## Sr3Pt5 (Ibam, #72), point defect V_Pt^×, Pt-rich
ML-DFT (r2SCAN) results
ΔEf: 1.02 eV

## Pt6SnTe (I4mm, #107)
ML-DFT (r2SCAN) results
bulk modulus: 163 GPa

## Co21Al2B6 (Fm-3m)
ML-DFT (PBEsol) results
resistivity ρ at 300 K: 66 μΩ cm

## ScIn2NpO8 (Cmmm)
ML-DFT (r2SCAN) results
average lattice thermal conductivity κL at 300 K without isotope scattering (Boltzmann transport equation, r2SCAN): 8.5 W/(m K)